Estimates for ideal, clean interfaces

With surrogate r²SCAN+rVV10, we obtain for YPt3(110) (Pm-3m)/SrCN2(01-12) (R-3m) (remark: this method failed a lab check: work of separation) a work of separation of 1.5 J/m².
With surrogate r²SCAN+rVV10, we obtain for HoTl(100) (Pm-3m)/PbTe(100) (Fm-3m) (remark: this method failed a lab check: work of separation) a work of separation of 1.8 J/m².
With surrogate r²SCAN+rVV10, we obtain for P-3m1 CaZn2As2(10-11) on Pna21 ZnSiN2(100) a work of separation of 1.2 J/m².
With surrogate r²SCAN+rVV10, we obtain for the Ir(001)–BaO-terminated BaSnO3(001) (cubic perovskite structure) interface (remark: this method failed a lab check: a work of adhesion's change between two substrates) a work of separation of 1 J/m².